# Surrogate-model predictions for real and hypothetical materials (not simulated directly)

Calculations on the In₀.₃₁₂₅Ga₀.₆₈₇₅As₀.₃₁₂₅Sb₀.₆₈₇₅–gallium antimonide heterointerface grown on Al₀.₃₇₅Ga₀.₆₂₅Sb(001) with ML-HSE06+SOC (remark: this method failed a lab check) yield a conduction band offset Ec(GaSb) − Ec(In₀.₃₁₂₅Ga₀.₆₈₇₅As₀.₃₁₂₅Sb₀.₆₈₇₅) of 0.40 eV.
Calculations on the gallium phosphide–AlAs₁₋ₓSbₓ (x = 0.125) heterointerface grown on GaAs(001) with ML-HSE06+SOC (remark: this method failed a lab check) yield a conduction band offset Ec(AlAs₀.₈₇₅Sb₀.₁₂₅) − Ec(GaP) of 0.02 eV.
Calculations on Ge0.875Sn0.125/Si0.5Ge0.5 on Si0.75Ge0.25(001) with ML-HSE06+SOC (remark: this method failed a lab check) yield a conduction band offset Ec(Si₀.₅Ge₀.₅) − Ec(Ge₀.₈₇₅Sn₀.₁₂₅) of -0.08 eV.
With ML-HSE06+SOC, we obtain for the InₓAl₁₋ₓSb (x = 0.4375)–InₓAl₁₋ₓSb (x = 0.375) heterointerface grown on In₀.₄₃₇₅Al₀.₅₆₂₅Sb(001) (remark: this method failed a lab check) a conduction band offset Ec(In₀.₃₇₅Al₀.₆₂₅Sb) − Ec(In₀.₄₃₇₅Al₀.₅₆₂₅Sb) of 0.07 eV.
With ML-HSE06+SOC, we obtain for the Al₀.₅₆₂₅Ga₀.₄₃₇₅P₀.₆₈₇₅Sb₀.₃₁₂₅–HgₓZn₁₋ₓSe (x = 0.0625) heterointerface grown on GaAs₀.₁₈₇₅P₀.₈₁₂₅(001) (remark: this method failed a lab check) a conduction band offset Ec(Hg₀.₀₆₂₅Zn₀.₉₃₇₅Se) − Ec(Al₀.₅₆₂₅Ga₀.₄₃₇₅P₀.₆₈₇₅Sb₀.₃₁₂₅) of 0.05 eV.
With ML-HSE06+SOC, we obtain for the indium arsenide–ZnₓMg₁₋ₓTe (x = 0.75) heterointerface grown on InP(001) (remark: this method failed a lab check) a conduction band offset Ec(Zn₀.₇₅Mg₀.₂₅Te) − Ec(InAs) of 1.52 eV.
Calculations on the InₓGa₁₋ₓAs (x = 0.125)–AlₓGa₁₋ₓAs (x = 0.5625) heterointerface grown on Ge(110) with ML-HSE06+SOC (remark: this method failed a lab check) yield a conduction band offset Ec(Al₀.₅₆₂₅Ga₀.₄₃₇₅As) − Ec(In₀.₁₂₅Ga₀.₈₇₅As) of 0.44 eV.
With ML-HSE06+SOC, we obtain for Al0.1875Ga0.8125As/Al0.75Ga0.25P0.6875Sb0.3125 on GaAs(001) (remark: this method failed a lab check) a conduction band offset Ec(Al₀.₇₅Ga₀.₂₅P₀.₆₈₇₅Sb₀.₃₁₂₅) − Ec(Al₀.₁₈₇₅Ga₀.₈₁₂₅As) of -0.08 eV.